# Estimates from a network trained on simulations

Compound & Space group & Theory & Inverse volume compressibility [GPa] \\
\hline
Ba2FeNb2 & I4/mmm & ML-r2SCAN & 28 \\
AlZn2Hg4Pd7 & P-6 & ML-r2SCAN & 127 \\
CaIn6Be6 & Immm & ML-r2SCAN & 66 \\
YRuSi3 & I4mm & ML-r2SCAN & 129 \\
Y3HfTi2Ga6 & Cmmm & ML-r2SCAN & 89 \\
SrZn2Pt2 & I4/mmm & ML-r2SCAN & 100 \\
BaCu4Al4 & P42/nmc & ML-r2SCAN & 78 \\
Sc4ZrAl & P4/mmm & ML-r2SCAN & 66 \\
Y4CuAg2Zn & R-3m & ML-r2SCAN & 72 \\
Fe2Ag3 & P-4c2 & ML-r2SCAN & 114 \\
Ru2H4K2N2O5 & P21/c & ML-r2SCAN+rVV10 & 35 \\
MnPO2 & P21 & ML-r2SCAN+U+rVV10 & 59 \\